Crystal & Symmetry & System & Method & Result \\
\hline
BiGeIrKV & Imm2, #44 & (001) surface plane & ML-RPBE & RPBE adsorption energy of O 0.63 eV \\
Ge3U & Pm-3m, #221 & (111) surface plane & ML-RPBE & RPBE adsorption energy of H 0.45 eV \\
LaGaMoO6 & P21/m & (100) surface & an ML model of the study of adsorption in HSE06 (starting from r2SCAN's structures) & HSE06 ΔE_ads(H) -0.46 eV \\
Mg3O4V & Cmmm, #65 & (110) surface plane & ML-RPBE & RPBE adsorption energy of H -0.32 eV \\
MgMo2O4 & Pnma, #62 & (410) surface plane & ML-RPBE & RPBE adsorption energy of N -0.60 eV \\
BiIn4LiS8 & R3m, #160 & (01-15) surface plane & an ML model of the study of adsorption in HSE06+D4 (starting from r2SCAN's structures) & ΔE_H* (HSE06+D4) -0.37 eV \\
Ga2Ge2Sr & P-3m1, #164 & (0001) surface plane & an ML model of the study of adsorption in HSE06 (starting from r2SCAN's structures) & HSE06 ΔE_ads(H) 0.00 eV \\
Ga2S2Se2Sr & Fddd, #70 & (001) surface plane & ML-RPBE & RPBE adsorption energy of CO -0.15 eV \\
Bi3HfRb4 & P63/mmc, #194 & (11-20) surface plane & ML-RPBE & RPBE adsorption energy of S -1.44 eV \\
Au2In2S3Se & C2, #5 & (001) surface plane & ML-RPBE & RPBE adsorption energy of H 0.57 eV \\
Al2GeTe & I-42d & (110) surface & an ML model of the study of adsorption in HSE06 (starting from r2SCAN's structures) & HSE06 ΔE_ads(H) -0.04 eV \\
AlBa3Pd3 & Cmcm, #63 & (001) surface plane & ML-RPBE & RPBE adsorption energy of CO -1.07 eV \\
Al2GeMgN4 & Pc, #7 & (010) surface plane & ML-RPBE & RPBE adsorption energy of N 1.67 eV \\
La2Ni2Zn & Immm & (110) surface & ML-RPBE & RPBE adsorption energy of Cl -2.43 eV \\
CdO47Sb32 & P1, #1 & (011) surface plane & ML-RPBE & RPBE adsorption energy of N 1.95 eV \\
BiInO6Te & P321, #150 & (20-21) surface plane & ML-RPBE & RPBE adsorption energy of CH3 0.58 eV \\